These calculated values have been blurred a little, so none is exact

wurtzite GaN [P63mc], Mn on Ga's site next to a vacancy of N by approximate HSE06 → transition level ε(0/-1) measured from the VBM 3.29 eV
bixbyite In2O3 [Ia-3], Al on In's site by approximate HSE06 → transition level ε(+1/0) measured from the VBM 0.04 eV
monoclinic ZrO2 [P21/c], Al on Zr's site next to Hf on Zr's site by approximate HSE06 (remark: the host may rearrange around Al_Zr–Hf_Zr(+1)) → transition level ε(+1/0) measured from the VBM 0.36 eV
diamond (carbon), Mg-vacancy complex by approximate HSE06 → transition level ε(+1/0) measured from the VBM 0.22 eV
cubic boron monoarsenide, complex of an interstitial H atom and substitutional Be on the B site by approximate HSE06 → transition level ε(0/-2) measured from the VBM 1.17 eV
diamond cubic elemental silicon, complex of an interstitial C atom and a substitutional Ge impurity by approximate HSE06 → transition level ε(0/-1) measured from the VBM 0.84 eV
2H-tungsten(IV) selenide, complex of substitutional Re on the W site and substitutional Cl on the Se site by approximate HSE06 → transition level ε(+1/0) measured from the VBM 0.66 eV
rutile SnO2 [P42/mnm], F on O's site next to Zn on Sn's site by approximate HSE06 → transition level ε(+1/0) measured from the VBM 0.37 eV
tetragonal germanium oxide, complex of substitutional Ga on the Ge site and substitutional Ga on the Ge site by approximate HSE06 → transition level ε(-1/-2) measured from the VBM 0.61 eV
monoclinic hafnium dioxide [P2₁/c], complex of substitutional Sn on the Hf site and substitutional C on the O site by approximate HSE06 → transition level ε(+4/+2) measured from the VBM 2.63 eV
rutile titanium(IV) oxide [P4₂/mnm], complex of substitutional Ga on the Ti site and substitutional Al on the Ti site by approximate HSE06 (remark: sensitive to the host's soft mode) → transition level ε(0/-2) measured from the VBM 0.66 eV
alpha-quartz SiO2 [P3221], Hf on Si's site next to interstitial F by approximate HSE06 (remark: the host may rearrange around Hf_Si–F_i(0); Hf_Si–F_i can rearrange into a lower defect) → transition level ε(0/-1) measured from the VBM 1.45 eV
wurtzite beryllium monoxide [P6₃mc], O vacancy by approximate HSE06 (remark: some electrons of v_O(-4) may be the host's own; v_O(-4) has rearranged away from the named sites; v_O(-4) may not be converged; the host may rearrange around v_O(-4)) → transition level ε(-2/-4) measured from the VBM 8.85 eV
wurtzite ZnO [P63mc], Ag on Zn's site next to Mg on Zn's site by approximate HSE06 → transition level ε(0/-1) measured from the VBM 0.66 eV
sinoite (disilicon dinitride oxide), complex of substitutional C on the N site and substitutional C on the N site by approximate HSE06 → transition level ε(+2/0) measured from the VBM 0.37 eV
h-boron nitride [P6₃/mmc], complex of a N antisite on the B site and a B antisite on the N site by approximate HSE06 → transition level ε(0/-2) measured from the VBM 3.31 eV
beta-gallia [C2/m], complex of substitutional C on the O site and substitutional Be on the Ga site by approximate HSE06 → transition level ε(+1/-1) measured from the VBM 3.49 eV
4H-carborundum, complex of substitutional P on the C site and substitutional F on the C site by approximate HSE06 → transition level ε(+1/0) measured from the VBM 2.85 eV
wurtzite AlN [P63mc], Y on Al's site next to a vacancy of Al by approximate HSE06 (remark: Y_Al–v_Al(+1) can rearrange into a lower defect; Y_Al–v_Al can rearrange into a lower defect; the host may rearrange around Y_Al–v_Al(+1)) → transition level ε(+1/0) measured from the VBM 1.1 eV
hexagonal La2O3 [P-3m1], Ge on La's site next to a vacancy of O by approximate HSE06 → transition level ε(+1/-1) measured from the VBM 4.58 eV
α-aluminium oxide [R3̄c], complex of substitutional Zr on the Al site and substitutional Si on the Al site by approximate HSE06 (remark: some electrons of Si_Al–Zr_Al(-3) may be the host's own) → transition level ε(-2/-3) measured from the VBM 7.96 eV
2H-WS2 [P63/mmc], Ti on W's site by approximate HSE06 → transition level ε(0/-1) measured from the VBM 0.08 eV
beta-Si3N4 [P63/m], Ge on Si's site next to O on N's site by approximate HSE06 (remark: the host may rearrange around Ge_Si–O_N(-3); some electrons of Ge_Si–O_N(-3) may be the host's own) → transition level ε(-1/-3) measured from the VBM 5.51 eV
magnesium monoxide [Fm3̄m], complex of an O vacancy and substitutional Ga on the Mg site by approximate HSE06 → transition level ε(+2/+1) measured from the VBM 2.84 eV
Cu2O [Pn-3m], Cl on O's site next to interstitial H by approximate HSE06 → transition level ε(+2/+1) measured from the VBM 0.26 eV
rhombohedral LaAlO3 [R-3c], Hf on Al's site next to Mg on Al's site by approximate HSE06 → transition level ε(+2/+1) measured from the VBM -0.07 eV
zirconium(IV) silicate [I4₁/amd], complex of substitutional P on the Si site and substitutional La on the Zr site by approximate HSE06 → transition level ε(0/-2) measured from the VBM 5.55 eV
zinc-blende aluminium arsenide, complex of an interstitial H atom and substitutional Te on the As site by approximate HSE06 (remark: Te_As–H_i(+2) is lower with its parts further apart) → transition level ε(+2/0) measured from the VBM 0.71 eV
HfSiO4 [I41/amd], Al on Si's site next to a vacancy of O by approximate HSE06 → transition level ε(+2/+1) measured from the VBM 0.75 eV
cubic cadmium(II) telluride, complex of a Cd vacancy and substitutional Ag on the Cd site by approximate HSE06 (remark: Ag_Cd–v_Cd(-3) is lower with its parts further apart; Ag_Cd–v_Cd can rearrange into a lower defect) → transition level ε(-2/-3) measured from the VBM 0.95 eV
zinc-blende ZnTe, complex of an interstitial H atom and a Te vacancy by approximate HSE06 (remark: the host may rearrange around v_Te–H_i(-1); v_Te–H_i can rearrange into a lower defect) → transition level ε(+1/-1) measured from the VBM 1.35 eV
indium gallium zinc oxide [P2/m], complex of substitutional N on the O site and substitutional Mg on the Zn site, an ordered alloy by approximate HSE06 → transition level ε(0/-1) measured from the VBM 2.37 eV